Rough figures, taken from calculations and perturbed at random.

In the approximate DFT (r2SCAN) description of a N_S-F_S pair in 2H-MoS₂, the lowest energy found relative to the nearest pair (charge 0, 4.77 Å apart) is about 0.95 eV.
Note that the approximate DFT (r2SCAN) lowest energy found relative to the nearest pair (charge +1, 3.73 Å apart) for Be on Ga's site next to F on N's site in wurtzite GaN (P63mc) is 0.8 eV.
Approximate DFT (r2SCAN) predicts the lowest energy found relative to the nearest pair (charge +2, 5.36 Å apart) for a F_O-F_O pair in rhombohedral perovskite LaAlO₃ to be -0.08 eV.
With approximate DFT (r2SCAN), the lowest energy found relative to the nearest pair (charge -1, 4.04 Å apart) for N on O's site next to Ti on Hf's site in HfSiO4 (I41/amd) is about 0.8 eV.
Property: lowest energy found relative to the nearest pair (charge -2, 5.02 Å apart); system: a V_Zr-V_O pair in m-ZrO₂; approximate DFT (r2SCAN) value: about 1.8 eV.
The predicted lowest energy found relative to the nearest pair (charge +1, 4.4 Å apart) for an In_Ga-F_O pair in β-Ga₂O₃ (C2/m), using approximate DFT (r2SCAN), is 0.19 eV.
Evaluating the lowest energy found relative to the nearest pair (charge -4, 3.84 Å apart) for a Mg_Hf-C_O pair in monoclinic HfO₂ with approximate DFT (r2SCAN) gives about -0.65 eV.
This section concerns a Be_Ga-B_Ga pair in zinc blende GaAs (F4̄3m), whose lowest energy found relative to the nearest pair (charge -1, 5.67 Å apart) in approximate DFT (r2SCAN) is about 0.1 eV.
Note that the approximate DFT (r2SCAN) lowest energy found relative to the nearest pair (charge -2, 5.87 Å apart) for a V_In-Si_In pair in CuAu-I ordered In₀.₅Ga₀.₅As (compositionally ordered alloy) is 0.2 eV.
